* hexagonal Zn$_{15}$Ge (space group P$\bar{6}$m2, #187), neutral $\mathrm{v_{Zn}}$, Zn-rich regime: ML-r2SCAN formation energy -0.19 eV
* orthorhombic RhCaO$_3$ (space group Pnma, #62), neutral $\mathrm{v_{O}}$, O-rich regime: ML-r2SCAN formation energy 2.86 eV